Neural-network predictions for materials that may not exist

When the InSb/In₀.₅Al₀.₅As₀.₆₂₅Sb₀.₃₇₅ heterojunction on a (001) GaSb substrate is calculated with ML-HSE06+SOC (remark: this method failed a lab check), the conduction band discontinuity ΔE_c (positive if higher in In₀.₅Al₀.₅As₀.₆₂₅Sb₀.₃₇₅) is 0.02 eV. We ran ML-HSE06+SOC on the Ga₀.₅In₀.₅As/AlAs heterojunction on a (110) GaAs substrate (remark: this method failed a lab check) and found that its conduction band discontinuity ΔE_c (positive if higher in AlAs) is 0.39 eV. We ran ML-HSE06+SOC on the Ge₀.₉₀₆₂₅Si₀.₀₉₃₇₅/Ga₀.₅₆₂₅In₀.₄₃₇₅P heterojunction on a (110) GaAs substrate (remark: this method failed a lab check) and found that its conduction band discontinuity ΔE_c (positive if higher in In₀.₄₃₇₅Ga₀.₅₆₂₅P) is 0.25 eV. We ran ML-HSE06+SOC on the In₀.₅Al₀.₁₂₅Ga₀.₃₇₅As/In₀.₁₂₅Al₀.₈₇₅As₀.₅₆₂₅Sb₀.₄₃₇₅ heterojunction on a (001) In₀.₈₇₅Al₀.₁₂₅As substrate (remark: this method failed a lab check) and found that its conduction band discontinuity ΔE_c (positive if higher in In₀.₁₂₅Al₀.₈₇₅As₀.₅₆₂₅Sb₀.₄₃₇₅) is 0.89 eV. When In0.8125Al0.1875P/Si0.875Ge0.0625Sn0.0625 on Si0.5Ge0.5(110) is calculated with ML-HSE06+SOC (remark: this method failed a lab check), the conduction band discontinuity ΔE_c (positive if higher in Si₀.₈₇₅Ge₀.₀₆₂₅Sn₀.₀₆₂₅) is -0.23 eV. When the Al₀.₅In₀.₅As/AlSb₀.₅As₀.₅ heterojunction on a (001) GaAs₀.₇₅Sb₀.₂₅ substrate is calculated with ML-HSE06+SOC (remark: this method failed a lab check), the conduction band discontinuity ΔE_c (positive if higher in AlAs₀.₅Sb₀.₅) is 0.19 eV. When the GaN/Al₀.₈₁₂₅In₀.₁₈₇₅N heterojunction on a (0001) In₀.₁₂₅Al₀.₈₇₅N substrate is calculated with ML-HSE06+SOC (remark: this method failed a lab check), the conduction band discontinuity ΔE_c (positive if higher in In₀.₁₈₇₅Al₀.₈₁₂₅N) is 0.29 eV. When the Ga₀.₅₆₂₅In₀.₄₃₇₅P/In₀.₃₁₂₅Al₀.₃₁₂₅Ga₀.₃₇₅As₀.₁₂₅P₀.₈₇₅ heterojunction on a (001) Si substrate is calculated with ML-HSE06+SOC (remark: this method failed a lab check), the conduction band discontinuity ΔE_c (positive if higher in In₀.₃₁₂₅Al₀.₃₁₂₅Ga₀.₃₇₅As₀.₁₂₅P₀.₈₇₅) is -0.02 eV.